Surrogate-model predictions for real and hypothetical materials (not simulated directly)

crystal & space group & system & method & remark & (+1/0) donor level above the valence band [eV] \\
\hline
Zn$_{6}$SeS$_{5}$ & C2/m & sulfur-on-selenium antisite defect & ML-r²SCAN with HSE06 band edges & further charges may be stable & 0.0 \\
RuSbTe & P2$_{1}$/c & iodine replacing tellurium & ML-r²SCAN with HSE06 band edges & further charges may be stable & 0.8 \\
Tl2HfSi2O7 & P-62c & Tl vacancy & ML-HSE06 & further charges may be stable & 0.5 \\
ZnTiO3 & R3c & Ti vacancy & ML-r²SCAN with HSE06 band edges & further charges may be stable & 1.3 \\
Cd$_{2}$Mg$_{6}$SeS$_{7}$ & P$\bar{4}$m2 & iodine replacing selenium & ML-HSE06 & further charges may be stable & 3.2 \\
Ca6Sb2AsN & P21/c & Co on Sb's site & ML-HSE06 & further charges may be stable & 0.3 \\
Zn3Fe2SiS8 & P-4 & Si vacancy & ML-DD-RSH-CAM & further charges may be stable & 1.1 \\
tetragonal diarsenic pentoxide & - & nitrogen replacing oxygen & ML-HSE06 & further charges may be stable & 0.5 \\
monoclinic Ti2Ir2BiAs & Pm & point defect Te_As & ML-r²SCAN with HSE06 band edges & further charges may be stable & 1.2 \\
KCdAlTe3 & C2/c & K on Al's site & ML-HSE06 & further charges may be stable & 0.4 \\
Ga$_{2}$MgBa$_{2}$P$_{4}$ & C2/m & iodine replacing phosphorus & ML-HSE06 & further charges may be stable & 0.9 \\
alpha-Zr$_{2}$N$_{2}$S & - & sulfur monovacancy & ML-HSE06 & further charges may be stable & 1.4 \\
HgSrSe$_{2}$ & Pmc2$_{1}$ & gold replacing mercury & ML-r²SCAN+rVV10 with HSE06 band edges & further charges may be stable & 0.5 \\
Ag3PS4 & Pmn21 & C on S's site & ML-r²SCAN with HSE06 band edges & further charges may be stable & 0.5 \\
GeSi2As3 & C2/m & Se on As's site & ML-HSE06 & further charges may be stable & 1.2 \\
HoVO4 & P21/c & interstitial O & ML-r²SCAN with HSE06 band edges & further charges may be stable; 4f levels left out & 1.3 \\
BiMoO4F & C2/m & interstitial O & ML-HSE06 & further charges may be stable & 1.0 \\
BiGa$_{7}$B$_{8}$F$_{32}$ & I$\bar{4}$2m & gallium monovacancy & ML-HSE06 & further charges may be stable & 0.6 \\
C$_{6}$H$_{2}$Br$_{2}$N$_{2}$O & P2/c & fluorine replacing oxygen & ML-r²SCAN with HSE06 band edges & further charges may be stable & 1.1 \\
Al$_{3}$CsSi$_{2}$F$_{18}$ & P$\bar{3}$m1 & cesium monovacancy & ML-DD-RSH-CAM & further charges may be stable & 2.6 \\
Lu$_{2}$SeS$_{2}$ & Immm & bismuth replacing sulfur & ML-r²SCAN with HSE06 band edges & further charges may be stable & 1.1 \\
SrZrO$_{3}$ (strontium zirconium oxide) & C2/c & fluorine replacing oxygen & ML-r²SCAN with HSE06 band edges & further charges may be stable & 5.1 \\
C16H18NO3P & P1 & interstitial O & ML-r²SCAN with HSE06 band edges & further charges may be stable & 0.5 \\
Y$_{2}$Mn$_{3}$N$_{6}$ & R$\bar{3}$c & carbon replacing nitrogen & ML-r²SCAN with HSE06 band edges & further charges may be stable & 0.6 \\
K3Sb & Fm-3m & Te on Sb's site & ML-HSE06 & further charges may be stable & 1.5 \\
Mo$_{4}$ThRb$_{4}$O$_{16}$ & C2/c & strontium replacing rubidium & ML-r²SCAN with HSE06 band edges & further charges may be stable & 4.1 \\
YOF (yttrium oxyfluoride) & P4/nmm & oxygen monovacancy & ML-r²SCAN with HSE06 band edges & further charges may be stable & 4.7 \\
AlNaK$_{2}$H$_{6}$ & R$\bar{3}$m & interstitial potassium & ML-r²SCAN with HSE06 band edges & further charges may be stable & 3.6 \\
Ag2CdSnSe3S & Cm & Y on Cd's site & ML-DD-RSH-CAM & further charges may be stable & 1.1 \\
IrSiS & P21/c & F on S's site & ML-r²SCAN with HSE06 band edges & further charges may be stable & 1.3 \\
TeO$_{2}$ (tellurium dioxide) & Pbca & hydrogen interstitial & ML-r²SCAN+rVV10 with HSE06 band edges & further charges may be stable & 2.7 \\
BaO (barium monoxide) & P6$_{3}$/mmc & chlorine replacing oxygen & ML-HSE06 & further charges may be stable & 3.8 \\